{"compound": "BeIn2Te2Se2", "space_group": "C2", "method": "ML-r2SCAN+rVV10", "estimated hydrostatic deformation potential of the gap (dE_g/dlnV) [eV]": -0.7}
{"compound": "Sr3Ca3HfS8", "space_group": "R-3m", "method": "ML-r2SCAN+rVV10", "estimated hydrostatic deformation potential of the gap (dE_g/dlnV) [eV]": 2.2}
{"compound": "C16H12Ag2N8", "space_group": "P-1, No. 2", "method": "ML-r2SCAN+rVV10", "estimated hydrostatic deformation potential of the gap (dE_g/dlnV) [eV]": 1.5}
{"compound": "BiAs3S6", "space_group": "P2_1/m, No. 11", "method": "ML-r2SCAN+rVV10", "estimated hydrostatic deformation potential of the gap (dE_g/dlnV) [eV]": -0.7}
{"compound": "Mn2O2(TeO3)", "space_group": "Aem2, No. 39", "method": "ML-r2SCAN+rVV10", "estimated hydrostatic deformation potential of the gap (dE_g/dlnV) [eV]": 3.3}
{"compound": "YNbO4 (yttrium niobate)", "space_group": "C2/c, No. 15", "method": "ML-r2SCAN meta-GGA", "estimated hydrostatic deformation potential of the gap (dE_g/dlnV) [eV]": 0.6}
{"compound": "Cu3(TeO3)2F2", "space_group": "C2/m, No. 12", "method": "ML-r2SCAN+rVV10", "estimated hydrostatic deformation potential of the gap (dE_g/dlnV) [eV]": 0.8}
{"compound": "Mg10NbV5O16", "space_group": "Cm", "method": "ML-r2SCAN+U", "estimated hydrostatic deformation potential of the gap (dE_g/dlnV) [eV]": -2.8}